Estimates, from a fitted model

# ML-estimated bandgap [eV]; ML-estimated formation enthalpy [eV/atom]; ML-estimated melting point [kelvins]
KSmGeTe1.6Se2.4, 1.53 -1.16 1125
Ag2Ba0.02Sr0.98SiS4, 2.14 -1.02 1267
CuGa0.51Fe0.49O2, 1.84 -1.48 1526
Li2CuGeO4, 3.13 -1.90 1442
LiCd2GaSe4, 2.43 -0.87 1240
orthorhombic Sb1.95Al0.05S3 (Pnma, No. 62), 1.70 -0.30 827
LaHg0.12Zn2.88P3, 0.42 -0.72 1460
SrCaGa2C2N6, 3.78 -0.74 1365
Ca2Mn3Si4O13, 5.30 -3.00 1529
tetragonal Nb2Ni3O8 (I4_1/a, No. 88), 2.74 -2.12 1844
K3AlHg5S8, 2.21 -0.77 976
tetragonal Na3WIO4 (P4/nmm, No. 129), 4.44 -2.09 1071
Co(ScSe2)2, 1.12 -1.43 1557
Ni2Se3O8, 4.09 -1.04 1039
P63/mmc PrCd2.7Zn0.3P3, 0.82 -0.62 1302
CsYZn3HgTe6, 1.38 -0.82 1229